Rough figures, taken from calculations and perturbed at random

approximate HSE gives P on In's site next to a vacancy of In in zinc-blende InP [F-43m] (remark: P_In–v_In can rearrange into a lower defect; v_In can rearrange into a lower defect) an association energy (positive = bound) for (P_In-V_In) (q = -1) formed from P_In (q = +2) + V_In (q = -3) of 2.23 eV. approximate HSE predicts that Ga on Mg's site next to a vacancy of Mg in MgO [Fm-3m] has an association energy (positive = bound) for (Ga_Mg-V_Mg) (q = +2) formed from Ga_Mg (q = +1) + V_Mg (q = +1) of -0.14 eV. approximate HSE predicts that a C–vacancy defect pair (CAl–VAl) in alpha-aluminum(III) oxide (remark: v_Al(+2) can rearrange into a lower defect; the host may rearrange around v_Al(+2); v_Al can rearrange into a lower defect) has an association energy (positive = bound) for (C_Al-V_Al) (q = +3) formed from C_Al (q = +1) + V_Al (q = +2) of 1.01 eV. approximate HSE predicts that a Ge–vacancy defect pair (GeY–VO) in cubic yttrium sesquioxide [Ia-3, No. 206] has an association energy (positive = bound) for (Ge_Y-V_O) (q = -1) formed from Ge_Y (q = -1) + V_O (q = 0) of 1.53 eV. approximate HSE predicts that a N–Y defect pair (NO–YHf) in HfO2 (hafnium(IV) oxide) [Pca2_1, No. 29] has an association energy (positive = bound) for (N_O-Y_Hf) (q = +1) formed from N_O (q = +2) + Y_Hf (q = -1) of 0.61 eV. approximate HSE predicts that a C–vacancy defect pair (CSi–VSi) in diamond cubic elemental silicon [Fd-3m, No. 227] has an association energy (positive = bound) for neutral pair from neutral constituents of 0.35 eV. approximate HSE gives Zr on Al's site next to interstitial N in wurtzite AlN [P63mc] an association energy (positive = bound) for (Zr_Al-N_i) (q = +1) formed from Zr_Al (q = +1) + N_i (q = 0) of 0.45 eV. approximate HSE gives a B–Si defect pair (BGa–SiGa) in cubic gallium monoarsenide an association energy (positive = bound) for (B_Ga-Si_Ga) (q = +1) formed from B_Ga (q = 0) + Si_Ga (q = +1) of -0.02 eV. approximate HSE gives a Si–Si defect pair (SiB–SiB) in hexagonal boron nitride an association energy (positive = bound) for Fermi level at the valence band maximum of -0.5 eV. approximate HSE predicts that P on C's site next to a vacancy of C in 4H-SiC [P63mc] has an association energy (positive = bound) for (P_C-V_C) (q = +3) formed from P_C (q = +1) + V_C (q = +2) of -1.08 eV. approximate HSE predicts that Cd on Ga's site next to P on N's site in wurtzite GaN [P63mc] (remark: Cd_Ga–P_N can rearrange into a lower defect) has an association energy (positive = bound) for neutral pair from neutral constituents of 0.78 eV. approximate HSE predicts that an In–O defect pair (In_Ga–O_i) in beta-gallium sesquioxide (remark: the host may rearrange around In_Ga–O_i(+2)) has an association energy (positive = bound) for (In_Ga-O_i) (q = +2) formed from In_Ga (q = 0) + O_i (q = +1) + h⁺ of 0.21 eV. approximate HSE predicts that P on Te's site next to a vacancy of Cd in zinc-blende CdTe [F-43m] (remark: the host may rearrange around P_Te–v_Cd(-1); P_Te–v_Cd can rearrange into a lower defect) has an association energy (positive = bound) for (P_Te-V_Cd) (q = -1) formed from P_Te (q = -1) + V_Cd (q = 0) of 0.38 eV. approximate HSE predicts that a C–Cl defect pair (CO–ClO) in m-zirconium(IV) oxide (remark: a level of C_O–Cl_O may be missing) has an association energy (positive = bound) for (C_O-Cl_O) (q = -2) formed from C_O (q = -2) + Cl_O (q = 0) of 0.59 eV. approximate HSE gives a C–Ti defect pair (CO–TiHf) in HfZrO4 (hafnium zirconate) [Pc, No. 7] (alloy in an ordered configuration) (remark: the host may rearrange around C_O–Ti_Hf(+4); the host may rearrange around C_O(+4)) an association energy (positive = bound) for (C_O-Ti_Hf) (q = +4) formed from C_O (q = +4) + Ti_Hf (q = 0) of 1.11 eV. approximate HSE predicts that a Sb–vacancy defect pair (SbGe–VGe) in diamond-cubic germanium [Fd-3m, No. 227] has an association energy (positive = bound) for neutral pair from neutral constituents of 1.94 eV. approximate HSE predicts that a Hf–W defect pair (HfIn–WIn) in InGaZnO4 (indium gallium zinc oxide) [P2/m, No. 10] (alloy in an ordered configuration) has an association energy (positive = bound) for Fermi level at the conduction band minimum of -0.52 eV. approximate HSE predicts that a N–Na defect pair (N_O–Na_i) in α-quartz silicon(IV) oxide [P3_221, No. 154] has an association energy (positive = bound) for neutral pair from neutral constituents of 5.19 eV. approximate HSE predicts that C on S's site next to N on S's site in 2H-MoS2 [P63/mmc] has an association energy (positive = bound) for neutral pair from neutral constituents of 0.38 eV. approximate HSE gives a Sn–vacancy defect pair (SnC–VC) in cubic diamond (carbon) an association energy (positive = bound) for (Sn_C-V_C) (q = 0) formed from Sn_C (q = 0) + V_C (q = 0) of 9.69 eV. approximate HSE predicts that a Te–vacancy defect pair (TeSb–VSb) in cubic gallium(III) antimonide (remark: Te_Sb–v_Sb can rearrange into a lower defect; v_Sb(-1) can rearrange into a lower defect; v_Sb can rearrange into a lower defect) has an association energy (positive = bound) for Fermi level at the conduction band minimum of 0.61 eV.